Calculated results with some random noise added

wurtzite GaN [P63mc], Ca on Ga's site next to interstitial Li
functional: approximate DFT-HSE06
E_bind for Fermi level at the valence band maximum (positive means attraction): 0.02 eV